Surrogate-model predictions

tetragonal MoO2 (101)/Ti5Si3 (10-10) by ML-r2SCAN+rVV10 => work of separation 4.01 J m-2
Ti3SiC2 (10-12)/NaRhO2 (10-14) by ML-r2SCAN+rVV10 (remark: this method failed a lab check: work of separation) => work of separation 2.98 J m-2